Rough figures, taken from calculations and perturbed at random

When B replacing Si complexed with P replacing Si (BSi–PSi) in 3C-SiC (F4̄3m) is calculated with approximate hybrid DFT (HSE06), the pairing energy for neutral pair from neutral constituents (isolated defects minus complex) is 2.81 eV.
We ran approximate hybrid DFT (HSE06) on Li replacing Mg complexed with N replacing O (LiMg–NO) in MgO and found that its pairing energy for (Li(Mg)-N(O))⁰ from Li(Mg)⁻ + N(O)⁺ (isolated defects minus complex) is 1.18 eV.
When B replacing Ge complexed with a Si vacancy defect (BGe–VSi) in zinc-blende Si₀.₅Ge₀.₅ (ordered arrangement of the alloy atoms) is calculated with approximate hybrid DFT (HSE06) (remark: at or just beyond a band edge in HSE06), the E(2-/3-) - E_VBM is 1.02 eV.
When substitutional Au complexed with substitutional C (AuSi–CSi) in Si is calculated with approximate hybrid DFT (HSE06), the pairing energy for (Au(Si)-C(Si))⁰ from Au(Si)⁰ + C(Si)⁰ (isolated defects minus complex) is 0.2 eV.
When Zn replacing Ga complexed with a H interstitial (Zn(Ga)–Hᵢ) in GaAs is calculated with approximate hybrid DFT (HSE06) (remark: at or just beyond a band edge in HSE06), the E(0/2-) - E_VBM is 1.99 eV.
We ran approximate hybrid DFT (HSE06) on C replacing O complexed with Cl replacing O (CO–ClO) in corundum (Al₂O₃) and found that its pairing energy for (C(O)-Cl(O))⁺ from C(O)⁰ + Cl(O)⁺ (isolated defects minus complex) is 0.41 eV.
We ran approximate hybrid DFT (HSE06) on C replacing N complexed with P replacing Si (CN–PSi) in β-Si₃N₄ (P6₃/m) (remark: some electrons of C_N–P_Si(-4) may be the host's own; C_N–P_Si(-4) may not be converged) and found that its E(2-/4-) - E_VBM is 5.33 eV.
We ran approximate hybrid DFT (HSE06) on Ca replacing Y complexed with Zr replacing Y (CaY–ZrY) in bixbyite Y₂O₃ and found that its E(-/2-) - E_VBM is 5.74 eV.
We ran approximate hybrid DFT (HSE06) on Al replacing Si complexed with Zr replacing Si (AlSi–ZrSi) in α-quartz SiO₂ and found that its pairing energy for n-type limit, EF = Ec (isolated defects minus complex) is -1.02 eV.
When Ga replacing Al complexed with Zr replacing Al (GaAl–ZrAl) in AlN is calculated with approximate hybrid DFT (HSE06), the pairing energy for n-type limit, EF = Ec (isolated defects minus complex) is -0.33 eV.
When Y replacing La complexed with an O vacancy defect (YLa–VO) in A-La₂O₃ is calculated with approximate hybrid DFT (HSE06), the pairing energy for (Y(La)-Vac(O))²⁺ from Y(La)⁰ + Vac(O)²⁺ (isolated defects minus complex) is 0.17 eV.
When Si on Hf's site in monoclinic HfO2 (P21/c) is calculated with approximate hybrid DFT (HSE06) (remark: some electrons of Si_Hf(-2) may be the host's own), the E(-/2-) - E_VBM is 5.33 eV.
When Ptᵢ migration in ordered ferroelectric Hf₀.₅Zr₀.₅O₂ (q=+2) is calculated with approximate hybrid DFT (HSE06), the ΔEm ([1 0 0] direction) is 2.21 eV.
When Re on Mo's site next to Se on S's site in 2H-MoS2 (P63/mmc) is calculated with approximate hybrid DFT (HSE06), the E(+/0) - E_VBM is 1.14 eV.
We ran approximate hybrid DFT (HSE06) on Ti-vacancy-assisted migration of Ti-site Ta in anatase TiO₂ (q=-3) (remark: The r2SCAN search in 96 sites also met a path whose top is at only about 2.3 eV) and found that its ΔEm ([1 0 0] direction) is 2.73 eV.
We ran approximate hybrid DFT (HSE06) on Mg replacing Al complexed with an O vacancy defect (MgAl–VO) in rhombohedral AlLaO₃ (R3̄c) and found that its pairing energy for neutral pair from neutral constituents (isolated defects minus complex) is 3.77 eV.